# Machine-learning estimates (not calculations)

Zr2Zn3 [No. 127] / ML-r²SCAN / second-order elastic constant C11: 152 GPa
Ir2B [No. 70] / ML-r²SCAN / imaginary part of the interband dielectric function at 2 eV: 23.4
Na4SnO3 [No. 6] / ML-r2SCAN + SOC / r2SCAN-calculated gap including spin-orbit effects: 2.16 eV
β-Ga2O3(-201) contacted by Ir2Si / ML-r2SCAN with HSE06 band edges (remark: this method failed a lab check) / Schottky barrier to the valence band: 3.91 eV